Machine-learning estimates, not calculations

{"compound": "Pnma IrSi(101) on P213 CoSi(110)", "method": "ML-predicted r²SCAN+rVV10", "ideal work of separation [J/m2]": 3.25}
{"compound": "cubic La(110)/Cr3C(010)", "method": "ML-predicted r²SCAN+rVV10", "ideal work of separation [J/m2]": 3.15}
{"compound": "MnPd(001)/WS2(0001)", "method": "ML-predicted r²SCAN+rVV10", "remark": "this method failed a lab check: work of separation", "ideal work of separation [J/m2]": 1.11}
{"compound": "YPt3(100)/Hf2S(0001)", "method": "ML-predicted r²SCAN+rVV10", "ideal work of separation [J/m2]": 6.14}